Values estimated by a neural network for known or invented materials (not simulated directly).

With ML-DFT (r2SCAN), we obtain for crystalline Zn on an amorphous HfSiO4 substrate (remark: a learned potential made the glass) a unrelaxed work of separation of 0.33 J/m².

Calculations on Ta3Zr on an amorphous ZrO2 substrate with ML-DFT (r2SCAN) (remark: a learned potential made the glass) yield a unrelaxed work of separation of 3.82 J/m².